Machine-learning estimates, not calculations

{"compound": "tetragonal Ta₂Se(001) on a cubic V₃Sb(100) substrate", "method": "surrogate r²SCAN+rVV10", "work of separation [J/m^2]": 1.72}